Estimates, from a fitted model

For each compound: ML-estimated band gap [eV]; ML-estimated thermal expansion coefficient α [10⁻⁶/K]; ML-estimated bulk modulus [GPa]
cubic Zn0.8Mg0.2Ga2O4 [Fd-3m] 4.7 7.7 193
Cs2Se2Zn 3.5 26.2 18.6
RhS2Zn 1.4 8.2 89
Ba4Bi3ClO8 3.1 16.4 42.0
CuCSNI0.005O0.005 3.8 14.0 39.0
Cd0.2Ba0.8S 3.1 14.5 47.3
Mn0.23Cu2.77GeS4 1.7 8.5 80
ZnAlS2 3.3 9.9 47.4